| crystal | space group | functional | result |
|---|---|---|---|
| CoCd2Sb | P42/mnm | ML-DFT-r2SCAN | Young's modulus 81 GPa |
| Ti16MnFeNi6 | C2/m | ML-DFT-r2SCAN | slope of ln(magnetic moment) vs. ln(volume) 7.20 |
| KNdAs2S6 | P2_1 | ML-DFT-r2SCAN | average ħω_LO 25.5 meV |
| Co4O3F9 | C2 | ML-r2SCAN+U shifted to the HSE06 gap | RI (long-wavelength limit) 2.05 |